## ScGaFe7CoPt25 (I4/mmm)
ML-DFT-r2SCAN results
plasma frequency: 3.74 eV